Cu2Ta4O11 in P21/m | ML-r2SCAN+U | m_h 5.6 mₑ
Rb2LiAlH6 in P-3m1 | ML-DFT-r2SCAN | m_h 1.38 mₑ
LiSrScBr6 in P-31c | ML-r2SCAN+rVV10 | m_h 2.76 mₑ
CuIrPS3 in P2_12_12_1 | ML-DFT-r2SCAN | m_h 1.51 mₑ
Cu4Sn2V6Se21 in P1 | ML-DFT-r2SCAN | m_h 3.3 mₑ
MgCr2InFe3O12 in C2/m | ML-r2SCAN+U | m_h 3.5 mₑ
Mg3SnZr2O9 in P2_1/c | ML-DFT-r2SCAN | m_h 4.0 mₑ
Y3ScTa2Al4O17 in P2_1/c | ML-DFT-r2SCAN | m_h 5.2 mₑ
Ag3PdIn3O8 in R-3m | ML-DFT-r2SCAN | m_h 1.55 mₑ
Tl2CuVCl6 in C2/c | ML-r2SCAN+U+rVV10 | m_h 3.9 mₑ
BaSr23Ca8O32 in P4/mmm | ML-DFT-r2SCAN | m_h 1.36 mₑ
LiPtSbS2 in Pca2_1 | ML-r2SCAN+rVV10 | m_h 0.64 mₑ